Estimates, from a fitted model

For each compound: ML-estimated tensile modulus [GPa]; ML-estimated thermal conductivity λ [W/(m K)]
Ga<sub>4</sub>Fe<sub>2</sub>Mo intermetallic: 179 4.83
Mn2GaB2: 226 11.6
calcium tantalum oxide CaTa<sub>2</sub>O: 188 11.9
yttrium chromium molybdenum oxide YCrMoO<sub>6</sub>: 170 2.66
zirconium aluminum tin carbide Zr<sub>2</sub>Al<sub>0.6</sub>Sn<sub>0.4</sub>C: 218 21.0
gallium palladium silicide GaPdSi (space group Pnma): 135 24.5
HfInCN (space group P-3m1): 233 13.6
magnesium manganese germanide MgMn<sub>2</sub>Ge<sub>2</sub>: 116 4.93
Fe<sub>0.99</sub>Ni<sub>0.01</sub> intermetallic: 203 79
Hf0.8Si2Ti0.2: 248 24.9
NbHfV intermetallic: 91 14.9
calcium sulfide CaS<sub>2</sub>: 81 3.46
Hf<sub>3</sub>AlCN: 300 17.5
Ni0.9Li0.1: 202 94
Ti<sub>2</sub>V<sub>2</sub>Si<sub>3</sub>N: 323 8.9
Er<sub>2</sub>Lu<sub>2</sub>Al<sub>2</sub>Si<sub>6</sub>O<sub>21</sub> (space group C2/m): 198 4.60